Calculated results with some random noise added

Within approximate HSE06, Be on Ga's site next to Hf on Ga's site in β-Ga2O3 (C2/m) is found to have a binding energy (positive if they attract) (Fermi level at mid-gap) of 0.9 eV.